A fitted model's guesses for known or invented materials

At the ML-r2SCAN level, C₁₈H₂₀MnN₄O₈(1 0 0) surface (P1̄) (from the bulk band edges) shows an ionization potential of 4.4 eV.

At the ML-r2SCAN level, the (1 0 0) surface of germanium oxide (GeO₂) (P4₂/nmc) (from the bulk band edges) shows an ionization potential of 8.7 eV.

At the ML-r2SCAN+rVV10 level, ordered K₀.₂₅Na₂.₇₅AlF₆(21̄1̄3) surface (R3) (from the bulk band edges) shows an ionization potential of 8.3 eV.

According to ML-HSE06, the (001) surface of Na7Ti12O28 (Pm) (from the bulk band edges) has an ionization potential of 6.4 eV.

At the ML-r2SCAN+rVV10 level, CaGa₂F₆(0 1 1) surface (P1̄) (from the bulk band edges) shows an ionization potential of 7.1 eV.

At the ML-r2SCAN level, the (100) surface of Sc2SO6 (P42/mnm) (from the bulk band edges) shows an ionization potential of 7.7 eV.

At the ML-HSE06 level, the (011̄2) surface of cadmium metatitanate (CdTiO₃) (R3̄) (from the bulk band edges) shows an ionization potential of 7.3 eV.

At the ML-r2SCAN level, the (211) surface of Na8C8S7N8O (P1) (from the bulk band edges) shows an ionization potential of 5.9 eV.